Machine-learning estimates, not calculations

wurtzite beryllia in #186, migration of the Mo_Be–Va_Be pair, charge state -2 by ML-estimated r2SCAN → migration barrier 2.44 eV
silicon, migration of the Cr_Si–Va_Si pair, charge state -2 by ML-r2SCAN → migration barrier 1.67 eV